crystal, space group, method, remark, result
amorphous Sn71Ga15Mg14 oxide, -, ML-r2SCAN+rVV10, a learned potential made the glass, formation energy -1.91 eV/atom
amorphous Ta47Al30Sc23 oxide, -, ML-r²SCAN, a learned potential made the glass, estimated gap with tail states 3.84 eV
strontium manganese oxide Sr5MnO6, Pca21, ML-r²SCAN, -, hole mass 15.7 m_e
Ga4Cu4TeS7, P2, ML-HSE06, -, static dielectric constant 9.3